Estimated by a model fitted to DFT

Compound & Space group & System & Functional & Result \\
\hline
Si2N2O & Cmc21 & extra Mn atom between lattice sites with a single Cl atom replacing O as its nearest neighbour & ML-estimated HSE06 & energy lowering upon pairing, Cl_O(+1) + Mn_i(+1) → Cl_O–Mn_i(+2) -0.68 eV \\
bixbyite In2O3 & - & C_i defect and substitutional Lu on the In site on neighbouring sites & surrogate HSE06 & E_B (neutral) 0.22 eV \\